A fitted model's guesses for materials that may not exist

[ML-HSE06 + spin-orbit coupling] AlAs0.8125P0.1875/Si0.875Ge0.125 on Si0.75Ge0.25(001) (remark: this method failed a lab check): electron barrier from the first layer into the second = -0.16 eV
[ML-r²SCAN] SrReSc [Imma], (101) surface: work function = 2.29 eV